Predictions of a model fitted to DFT (not first-principles results):

| Formula | Symmetry | Method | Electrical resistivity at 300 K [μΩ cm] |
|---|---|---|---|
| hexagonal Zn$_{9}$Au$_{2}$Ba | No. 191 | ML-r2SCAN meta-GGA | 23.8 |
| monoclinic AuPdSe$_{4}$ | No. 10 | ML-PBEsol + SOC | 43.4 |
| hexagonal PtAgGe | No. 194 | ML-r2SCAN meta-GGA | 18.7 |
| tetragonal AuAgK | No. 111 | ML-r2SCAN meta-GGA | 16.2 |
| tetragonal Ni$_{2}$Hf$_{2}$Sb | No. 127 | ML-r2SCAN meta-GGA | 48 |
| tetragonal CuScN$_{2}$ | No. 123 | ML-PBEsol + SOC | 21.8 |
| Zn4GaFe2Ge | Pm | ML-DFT (PBEsol) | 51 |
| tetragonal Zn$_{5}$Mg$_{2}$ | No. 139 | ML-DFT (PBEsol) | 8.6 |
| orthorhombic AlNi$_{5}$Ca$_{12}$ | No. 71 | ML-r2SCAN meta-GGA | 49 |
| LaInAl6 | P4/mmm | ML-r2SCAN meta-GGA | 19.8 |
| tetragonal GaCa$_{2}$Ru$_{2}$La | No. 123 | ML-r2SCAN meta-GGA | 35.6 |
| hexagonal Zn$_{3}$RuY$_{10}$ | No. 194 | ML-r2SCAN meta-GGA | 223 |
| tetragonal Na$_{3}$K$_{2}$B$_{3}$ | No. 123 | ML-r2SCAN meta-GGA | 12.1 |
| rhombohedral Sb$_{3}$ON | No. 161 | ML-r2SCAN meta-GGA | 67 |
| hexagonal Zn$_{3}$Fe$_{2}$Zr$_{3}$ | No. 189 | ML-r2SCAN meta-GGA | 58 |
| cubic Rh$_{3}$PdSn$_{5}$ScY$_{3}$ | No. 221 | ML-r2SCAN meta-GGA | 33.2 |
| CdTa3N4 | P63/mmc | ML-r2SCAN meta-GGA | 66 |
| CaLa2Mg9Al3Rh2 | P4/mmm | ML-r2SCAN meta-GGA | 36.1 |
| BaAgAl2Sn | I4mm | ML-PBEsol + SOC | 26.3 |
| rhombohedral Mn$_{8}$CrZr$_{3}$ | No. 160 | ML-r2SCAN meta-GGA | 97 |
| tetragonal Ca$_{4}$Li$_{2}$As | No. 83 | ML-r2SCAN meta-GGA | 27.1 |
| monoclinic Zr$_{8}$TeRh$_{24}$S$_{3}$ | No. 13 | ML-r2SCAN meta-GGA | 58 |
| Ir2SmGe2 | P4/nmm, no. 129 | ML-r2SCAN meta-GGA | 51 |
| monoclinic TiPdMnSe$_{4}$ | No. 8 | ML-r2SCAN meta-GGA | 125 |